# Properties predicted by machine learning for known or invented materials (not calculations)

When La4In2Ni4Ir4Ru5 (space group Cmmm, no. 65) is calculated with ML-DFT-r2SCAN, the transverse sound speed is 2.20 km/s.
We ran ML-r2SCAN+U and HSE06 on Zr3Mn4Cr2S12 (space group P-1, no. 2) and found that its reflectance below the gap is 0.237.